{"formula": "Fe2Cu5Tc2PtBr12Cl12", "sg": "P-31m", "xc": "ML-r2SCAN+U+rVV10", "E(next same-spin CB) − E(lowest CB) [eV]": 0.03}
{"formula": "Sc2CrSr2", "sg": "P4/mbm", "xc": "ML-DFT (r2SCAN)", "ε″ (interband, 0.75 eV)": 34.4}
{"formula": "Ag6AuHf", "sg": "Pmm2", "xc": "ML-DFT (r2SCAN)", "B/G ratio": 3.26}
{"formula": "AlP6N11", "sg": "C2/m", "xc": "ML-r2SCAN + SOC", "r2SCAN-calculated gap including spin-orbit effects [eV]": 3.96}